Learned estimates of DFT results (not first-principles results):

Ni2ReB4Br in R-3m; ML-r2SCAN; density: 7.4 g/cm³
Os2Al10MnMg in P-3m1; ML-r2SCAN; density: 5.5 g/cm³